According to ML-r2SCAN+rVV10, melt-quenched amorphous (Si0.48Ti0.48Hf0.04)O2 (remark: a learned potential made the glass) has a formation energy relative to the pure elements of -3.1 eV/atom.